Machine-learning estimates, not calculations

Formula, Symmetry, Case, Method, Remark, Result
zinc-blende InP, -, boron substituting for indium next to silicon at an indium site, ML-estimated HSE06, -, neutral binding energy -0.09 eV
rhombohedral LaAlO3, -, complex of magnesium substituting for aluminum and a sodium atom occupying an aluminum site, estimated HSE06, shallow levels aren't counted, transition level below conduction band (0/-1) 4.73 eV
bixbyite In2O3, -, substitutional Sr on the In sublattice paired with a Cu atom at an interstitial site, ML-estimated HSE06, -, binding energy of the complex formed via Sr_In(-1) + Cu_i(+2) → Sr_In–Cu_i(+1) 1.06 eV
α-quartz SiO2, -, single Te atom replacing O next to one Li atom in an interstitial position, ML-predicted HSE06, -, binding energy with the Fermi level at the conduction band's bottom 1.42 eV
BAs, F-43m, "Br migration by the interstitial mechanism, zinc-blende, charge +3", ML-estimated HSE06, -, kinetic barrier to long-range diffusion 2.41 eV
alpha-SnO, P4/nmm, Mg on Sn's site next to Ta on Sn's site, surrogate HSE06, shallow levels aren't counted, transition level above valence band (+1/-1) 0.2 eV
baddeleyite-type HfO2, -, "extra, interstitial F atom beside a Cu atom at an interstitial site", surrogate HSE06, shallow levels aren't counted, 0/-2 transition level relative to the CBM (downward) 0.63 eV
anatase TiO2, -, interstitial Cr adjacent to an extra Cr atom between lattice sites, ML-HSE06, -, binding energy (positive if they attract) (Cr_i(0) + Cr_i(+1) → Cr_i–Cr_i(+1)) 0.81 eV
rock-salt TiC, -, Ti-site Li with an adjacent Ti vacancy, estimated r2SCAN, -, migration barrier 4.11 eV
GaN, P63mc, "interstitial Pd diffusion, wurtzite, charge +1", ML-predicted r2SCAN, -, rate-limiting migration barrier 0.65 eV
zinc-blende GaAs, -, Br_As with a neighbouring V_As with charge +3, estimated HSE06, -, migration energy 2.48 eV
monoclinic ZrO2, -, B on Zr's site next to Li on Zr's site, ML-estimated HSE06, -, fixed-charge binding energy (q = +1) 1.44 eV
Al2O3, R-3c, "0 state of the Se_O-V_O pair, corundum", ML-estimated r2SCAN, -, activation energy for migration 4.97 eV
3C-SiC, -, single Bi atom replacing C directly beside substitutional F on the C site, estimated HSE06, shallow levels aren't counted, distance of the +1/0 level below the conduction band 0.11 eV
wurtzite ZnO, -, Y on Zn's site next to a vacancy of Zn, surrogate HSE06, -, binding energy at E_F = the conduction band's bottom 1.29 eV
zinc-blende boron nitride, -, boron-site beryllium complexed with vanadium at an interstitial site, ML-estimated hybrid DFT (HSE06), shallow levels aren't counted, (0/-) charge transition level above the VBM 5.3 eV
diamond (C), -, interstitial Be next to interstitial F, estimated HSE06, shallow levels aren't counted, CBM-referenced depth of ε(0/-1) 0.69 eV
CdTe, -, "interstitially diffusing Ti with charge +2, zinc-blende", ML-predicted r2SCAN, -, migration enthalpy 1 eV
YF3, Pnma, "Sn(i) carrying total charge 0, orthorhombic", ML-estimated r2SCAN, -, diffusion barrier 0.7 eV
sinoite (Si2N2O), -, vacant N site and the N vacancy on neighbouring sites, ML-HSE06, -, charge-conserving binding energy for v_N(+1) + v_N(+1) → v_N–v_N(+2) -0.33 eV
zinc-blende SiGe, -, "Cd replacing a Si atom next to Sb replacing a Si atom, an ordered alloy", ML-predicted HSE06, shallow levels aren't counted, position of the 0/-1 level above the VBM 0.29 eV
hexagonal La2O3, P-3m1, C_La substitution next to a Hf atom occupying a La site, ML-predicted HSE06, shallow levels aren't counted, ε(+2/-2) above the valence band maximum 3.95 eV
diamond cubic Si, Fd-3m, Sb in place of one Si atom beside Ag replacing a Si atom, ML-HSE06, shallow levels aren't counted, transition level above valence band (+1/0) 0.35 eV
beta-Ga2O3, -, single Cl atom replacing O and the Te-on-O substitution on neighbouring sites, surrogate HSE06, -, stabilization energy of the pair in Cl_O(+1) + Te_O(+2) → Cl_O–Te_O(+3) -0.29 eV